Properties predicted by machine learning (not simulated directly):

Calculations on the (001) surface of Sc2As3N7 (P-421m) with ML-DFT-r2SCAN yield a specific surface energy of 1.27 J/m².
With ML-r2SCAN+rVV10, we obtain for ordered Cd$_{0.75}$Zn$_{0.25}$S (I$\bar{4}$2m) a formation energy per atom of -0.83 eV atom⁻¹.
With ML-DFT-r2SCAN, we obtain for an isolated Sc solute atom in Fe (Fm$\bar{3}$m) a dissolution energy from the elemental solute of 0.65 eV.
With ML-DFT-r2SCAN, we obtain for the amorphous HfSiO$_4$–W$_3$Ti interface (remark: a learned potential made the glass) an ideal work of separation with unrelaxed surfaces of 2.27 J/m².
Calculations on bilayer TiTaS4 with ML-r2SCAN+rVV10 (remark: this method failed a lab check) yield a W$_{sep}$ of 0.339 J/m².
With ML-r2SCAN+rVV10, we obtain for Pm-3m MgAu(100) on P63/mmc Zr3Al3C5(0001) (remark: this method failed a lab check) an ideal work of separation of 2.43 J/m².
With ML-DFT-HSE06, we obtain for Co on Cu's site in CaYCuTeSe2 (Cmcm) (remark: further charges may be stable) a transition level ε(+1/0) measured from the VBM of 0.50 eV.
Calculations on ordered CaPd$_2$Ge$_{0.5}$Sn$_{1.5}$ (P$\bar{4}$m2) with ML-DFT-r2SCAN yield a plasma frequency of 5.04 eV.
Calculations on cobalt substituting for magnesium (Co$_\text{Mg}$) in spinel MgIn$_2$S$_4$ with ML-r2SCAN with HSE06 band edges (remark: further charges may be stable) yield an acceptor ionization energy (0/-1) of 2.63 eV.
Calculations on W$_2$Si$_3$As$_3$PoS$_3$(21$\bar{3}$1) surface (P$\bar{6}$) with ML-r2SCAN+rVV10 yield a specific surface energy of 0.96 J/m².
Calculations on the interface of ZnS with GaAs, pseudomorphic on GaAs(001) with ML-HSE06 + SOC (remark: this method failed a lab check) yield a CBO (GaAs − ZnS) of -0.13 eV.
With ML-r2SCAN+rVV10, we obtain for Rb$_3$NaMgSe$_2$I$_2$(116) surface (I$\bar{4}$m2) a specific surface energy of 0.33 J/m².
Calculations on Ag$_2$ZnCoS$_3$(22$\bar{3}$) surface (Cc) with ML-r2SCAN+rVV10 yield an ionization energy of 5.73 eV.
With ML-DFT-r2SCAN, we obtain for AgBeSbS$_3$(010) surface (Cc) (from the bulk band edges) an ionization energy of 5.88 eV.
Calculations on MnSb$_2$(PO$_4$)$_2$F$_2$ (P1) with ML-r2SCAN+U yield a K$_0$ of 30.9 GPa.
With ML-r2SCAN and r2SCAN+rVV10, we obtain for Zr$_8$TeH$_{16}$Se$_7$ (P$\bar{3}$1m) a static dielectric constant ε$_0$ of 22.4.